Mg3TeSe2 (Cc, no. 9), substitutional Li impurity at the Mg site (Li_Mg), Δμ at the growth limit of lowest defect ΔH_f | ML-r²SCAN+rVV10 with HSE06 band edges (remark: further charges may be stable) | ΔH_f (E_F = E_VBM + E_g/2) 0.48 eV
Al2SnSe (I-42d), (110) surface | ML-DFT (r2SCAN) | γ_surf 0.60 J m-2
Pd3La on an a-SiO2 substrate | ML-DFT (r2SCAN) (remark: a learned potential made the glass) | work per unit area to separate the interface without relaxation 1.35 J m-2
Cu2InGaS4 (I-4, no. 82), substitutional F impurity at the S site (F_S) | ML-hybrid DFT (HSE06) (remark: further charges may be stable) | (0/-1) thermodynamic transition level above the valence band edge 1.41 eV